Estimates for ideal, clean interfaces

{"compound": "YVO4 (110) (I4_1/amd)/LaAlO3 (11-20) (R-3c)", "method": "ML-r2SCAN+rVV10", "ideal work of separation (W_sep) [J/m^2]": 1.82}
{"compound": "WSe2 (0001) (P6_3/mmc)/RuAl2 (001) (Fddd)", "method": "ML-r2SCAN+rVV10", "ideal work of separation (W_sep) [J/m^2]": 0.53}
{"compound": "Mo2N (001) (I4_1/amd)/UO3 (100) (Pm-3m)", "method": "ML-r2SCAN+rVV10", "remark": "this method failed a lab check: work of separation", "ideal work of separation (W_sep) [J/m^2]": 2.57}
{"compound": "ScSi (001) (Cmcm)/CaCl2 (100) (Pnnm)", "method": "ML-r2SCAN+rVV10", "remark": "this method failed a lab check: work of separation", "ideal work of separation (W_sep) [J/m^2]": 0.65}
{"compound": "SrPd5 (10-10) (P6/mmm)/AlB2 (0001) (P6/mmm)", "method": "ML-r2SCAN+rVV10", "ideal work of separation (W_sep) [J/m^2]": 4.53}
{"compound": "film of Pd (111) on MgTiO3 (10−14)", "method": "ML-r2SCAN+rVV10", "remark": "this method failed a lab check: a work of adhesion's change between two substrates", "separation work [J/m^2]": 1.16}
{"compound": "Pm-3n V3Ge(111) on P41212 Ti5Si4(100)", "method": "ML-r2SCAN+rVV10", "ideal work of separation (W_sep) [J/m^2]": 4.61}
{"compound": "YPt2 (111) (Fd-3m)/IrO2 (101) (P4_2/mnm)", "method": "ML-r2SCAN+rVV10", "ideal work of separation (W_sep) [J/m^2]": 4.39}
{"compound": "film of CuZn (110) on NbC (110)", "method": "ML-r2SCAN+rVV10", "remark": "this method has passed no lab check, and failed one on pairs that react", "separation work [J/m^2]": 3.02}
{"compound": "ZnSnAs2 (110) (I-42d)/InSb (110) (F-43m)", "method": "ML-r2SCAN+rVV10", "ideal work of separation (W_sep) [J/m^2]": 0.71}
{"compound": "Ti2O3 (0001) (R-3c)/ZnGeO3 (0001) (R-3)", "method": "ML-r2SCAN+rVV10", "remark": "this method failed a lab check: work of separation", "ideal work of separation (W_sep) [J/m^2]": 2.77}
{"compound": "WC (10-10) (P-6m2)/IrGe (011) (Pnma)", "method": "ML-r2SCAN+rVV10", "ideal work of separation (W_sep) [J/m^2]": 2.87}
{"compound": "PtGe2 (010) (Pnnm)/Al (100) (Fm-3m)", "method": "ML-r2SCAN+rVV10", "ideal work of separation (W_sep) [J/m^2]": 2.04}
{"compound": "P-6m2 MoP(10-11) on R-3m Y2C(0001)", "method": "ML-r2SCAN+rVV10", "ideal work of separation (W_sep) [J/m^2]": 3.15}
{"compound": "Ru (0001) (P6_3/mmc)/Pb (110) (Fm-3m)", "method": "ML-r2SCAN+rVV10", "ideal work of separation (W_sep) [J/m^2]": 2.5}
{"compound": "TiO (201) (C2/m)/PtIn2 (111) (Fm-3m)", "method": "ML-r2SCAN+rVV10", "ideal work of separation (W_sep) [J/m^2]": 1.9}
{"compound": "Ta (111) (Im-3m)/CaZn2As2 (0001) (P-3m1)", "method": "ML-r2SCAN+rVV10", "remark": "this method failed a lab check: work of separation", "ideal work of separation (W_sep) [J/m^2]": 2.89}
{"compound": "RbTmO2 (10-11) (R-3m)/MgGeAs2 (110) (I-42d)", "method": "ML-r2SCAN+rVV10", "ideal work of separation (W_sep) [J/m^2]": 0.75}
{"compound": "YSi2 (101) (I4_1/amd)/RbLuS2 (10-11) (R-3m)", "method": "ML-r2SCAN+rVV10", "remark": "this method failed a lab check: work of separation", "ideal work of separation (W_sep) [J/m^2]": 0.79}
{"compound": "LiPd (10-10) (P-6m2)/NbAs2 (10-1) (C2/m)", "method": "ML-r2SCAN+rVV10", "ideal work of separation (W_sep) [J/m^2]": 2.45}
{"compound": "NbIr (110) (P4/mmm)/Ti (10-11) (P6_3/mmc)", "method": "ML-r2SCAN+rVV10", "ideal work of separation (W_sep) [J/m^2]": 5.38}
{"compound": "Mg (10-11) (P6_3/mmc)/NbN (100) (Fm-3m)", "method": "ML-r2SCAN+rVV10", "ideal work of separation (W_sep) [J/m^2]": 1.78}
{"compound": "La(001) on C-ended WC(0001) (tungsten carbide structure)", "method": "ML-r2SCAN+rVV10", "remark": "this method has passed no lab check, and failed one on pairs that react", "separation work [J/m^2]": 5.26}
{"compound": "P63/mmc Ta2AlC(0001) on P6/mmm AlB2(10-11)", "method": "ML-r2SCAN+rVV10", "ideal work of separation (W_sep) [J/m^2]": 4.73}
{"compound": "Ta2C (01-11) (P-3m1)/Rb2Se (110) (Fm-3m)", "method": "ML-r2SCAN+rVV10", "remark": "this method failed a lab check: work of separation", "ideal work of separation (W_sep) [J/m^2]": 1.07}
{"compound": "I41md NbP(101) on F-43m HfPdSn(100)", "method": "ML-r2SCAN+rVV10", "remark": "this method failed a lab check: work of separation", "ideal work of separation (W_sep) [J/m^2]": 2.86}
{"compound": "film of Ca (111) on NiSi (111)", "method": "ML-r2SCAN+rVV10", "remark": "this method has passed no lab check, and failed one on pairs that react", "separation work [J/m^2]": 2.52}
{"compound": "P-3m1 ZrSe2(0001) on F-43m CdTe(110)", "method": "ML-r2SCAN+rVV10", "ideal work of separation (W_sep) [J/m^2]": 0.21}
{"compound": "In (110) (I4/mmm)/MoP2 (111) (Cmc2_1)", "method": "ML-r2SCAN+rVV10", "ideal work of separation (W_sep) [J/m^2]": 1.57}
{"compound": "TaSb2 (20-1) (C2/m)/ZrSiO4 (110) (I4_1/amd)", "method": "ML-r2SCAN+rVV10", "remark": "this method failed a lab check: work of separation", "ideal work of separation (W_sep) [J/m^2]": 0.34}
{"compound": "PtSi (100) (Pnma)/BaAg5 (10-10) (P6/mmm)", "method": "ML-r2SCAN+rVV10", "ideal work of separation (W_sep) [J/m^2]": 2.38}
{"compound": "Nb2AlC (0001) (P6_3/mmc)/TaRu (101) (P4/mmm)", "method": "ML-r2SCAN+rVV10", "ideal work of separation (W_sep) [J/m^2]": 4.94}